# ML estimates for known or invented materials (not simulated directly)

ML-r2SCAN predicts that iodine in nickel at 550 K has a free energy of segregation to grain boundaries of -1.33 eV. ML-r2SCAN predicts that zinc in nickel at 900 K has a free energy of segregation to grain boundaries of -0.17 eV. ML-r2SCAN predicts that yttrium in molybdenum at 800 K has a free energy of segregation to grain boundaries of -1.41 eV. ML-r2SCAN gives iodine in molybdenum at 400 K a free energy of segregation to grain boundaries of -1.78 eV. ML-r2SCAN predicts that Bi in Ag at 550 K has a free energy of segregation to grain boundaries of -0.33 eV. ML-r2SCAN predicts that scandium in aluminum at 450 K has a free energy of segregation to grain boundaries of -0.39 eV. ML-r2SCAN predicts that manganese in tungsten at 800 K has a free energy of segregation to grain boundaries of -0.63 eV. ML-r2SCAN predicts that iodine in copper at 450 K has a free energy of segregation to grain boundaries of -1.31 eV. ML-r2SCAN predicts that nitrogen in molybdenum at 450 K has a free energy of segregation to grain boundaries of -2.22 eV. ML-r2SCAN predicts that scandium in hexagonal close-packed cobalt at 650 K has a free energy of segregation to grain boundaries of -0.70 eV. ML-r2SCAN gives calcium in molybdenum at 600 K a free energy of segregation to grain boundaries of -1.48 eV. ML-r2SCAN predicts that fluorine in molybdenum at 550 K has a free energy of segregation to grain boundaries of -2.70 eV.